Surrogate-model predictions for possibly hypothetical materials (not simulated directly)

Q: What does ML-r²SCAN give for Au6Pd14Sr3Y8 (P4/mbm, tetragonal)?
A: The C_abs/V of a small sphere in water (700–1350 nm) is 6.17 μm²/μm³.